{"formula": "Hf3Ba2O8", "sg": "C2/m, #12", "xc": "ML-DFT (r2SCAN)", "remark": "without LO-TO splitting", "highest phonon wavenumber at q = 0 (without LO–TO splitting) [cm-1]": 656}
{"formula": "NbTaAl2Na4O10", "sg": "Pm, #6", "xc": "ML-DFT (r2SCAN)", "remark": "without LO-TO splitting", "highest phonon wavenumber at q = 0 (without LO–TO splitting) [cm-1]": 914}
{"formula": "B13N2", "sg": "C2/m, #12", "xc": "ML-DFT (r2SCAN)", "remark": "without LO-TO splitting", "highest phonon wavenumber at q = 0 (without LO–TO splitting) [cm-1]": 1309}
{"formula": "SnCu4Ge", "sg": "R-3m, #166", "xc": "ML-DFT (r2SCAN)", "remark": "without LO-TO splitting", "highest phonon wavenumber at q = 0 (without LO–TO splitting) [cm-1]": 234}
{"formula": "K2CsH3S3O12", "sg": "P1, #1", "xc": "ML-DFT (r2SCAN)", "remark": "without LO-TO splitting", "highest phonon wavenumber at q = 0 (without LO–TO splitting) [cm-1]": 3155}
{"formula": "Sr3TiO5", "sg": "P4/ncc", "xc": "ML-DFT (r2SCAN)", "remark": "without LO-TO splitting", "highest phonon wavenumber at q = 0 (without LO–TO splitting) [cm-1]": 828}
{"formula": "Ti2CN4", "sg": "P-3m1, #164", "xc": "ML-r2SCAN+rVV10", "remark": "without LO-TO splitting", "highest phonon wavenumber at q = 0 (without LO–TO splitting) [cm-1]": 2164}
{"formula": "Zn6Ba3Si4SeO20", "sg": "C2/m, #12", "xc": "ML-DFT (r2SCAN)", "remark": "without LO-TO splitting", "highest phonon wavenumber at q = 0 (without LO–TO splitting) [cm-1]": 1041}